melt-quenched amorphous Si–Ta–La–Al–O (23.5 at.% Si, 4.4 at.% Ta, 3.7 at.% La, 2 at.% Al and 66.4 at.% O) | an ML model of a learned potential | volumetric mass density 3.3 g/cc
Cs2KV3Ag6Se9S3 (Ama2) | ML-r2SCAN+rVV10 | κL (avg., isotopically pure, 300 K, r2SCAN-BTE) 0.28 W m-1 K-1
Ba2Ag6ZnSn (R-3m) | ML-r²SCAN | Drude plasma frequency 3.0 eV
melt-quenched amorphous Si–Y–La–O (17.2 at.% Si, 12.8 at.% Y, 6.6 at.% La and 63.4 at.% O) | ML-HSE (remark: a learned potential made the glass) | predicted band gap (tail states included) 5.7 eV
BaNbV2O8 (Cm) | ML-r2SCAN+U | compression modulus 63 GPa
a-SiO2/AlTa interface | ML-r²SCAN (remark: a learned potential made the glass) | work of separation with slabs frozen at the interface geometry 1.0 J/m^2
B16H16O6 (P-1) | ML-r2SCAN+rVV10 | effective mass (holes) 8 m_0
tetragonal AgInSe2(101) on an orthorhombic TiSi(210) substrate | ML-r2SCAN+rVV10 (remark: this method failed a lab check) | separation work 1.2 J/m^2